Estimated by a model fitted to DFT

Cu3Au(100) [Pm-3m]/ZrTe(10-10) [P-6m2] interface
functional: ML-estimated r²SCAN+rVV10
interface separation energy: 1.42 J m-2